A fitted model's guesses for known or invented materials:

When rhombohedral Co3K2PtSe6 in R-3m is calculated with ML-HSE06, the estimated VBM–CBM gap is 1.31 eV.
When a tetragonal BiEr5Pd2(112) slab in I4/mcm is calculated with ML-r2SCAN, the workfunction is 3.00 eV.